Hf (0001)/1L-MoSi$_2$N$_4$ junction by ML-r2SCAN+rVV10 -> W$_{ad}$ (unrelaxed) 0.38 J/m2
O9 P2 Te2 [Cc, monoclinic], Mn$_\text{Te}$ by ML-HSE06 (remark: further charges may be stable) -> (+/0) CTL above the VBM 0.43 eV